crystal & functional & remark & energy of formation [eV/atom] \\
\hline
amorphous As32Se27S41 & ML-r2SCAN+rVV10 & a learned potential made the glass & 0.0 \\